Estimates for ideal, clean interfaces

ML-predicted r2SCAN+rVV10 predicts that the C49 ZrSi2 (001)/rhombohedral CdCN2 (01-12) interface (remark: this method failed a lab check: work of separation) has a work of separation per unit area of 1.19 J/m^2.

ML-predicted r2SCAN+rVV10 predicts that the cubic YMg (100)/hexagonal PtSn (10-10) interface has a work of separation per unit area of 2.46 J/m^2.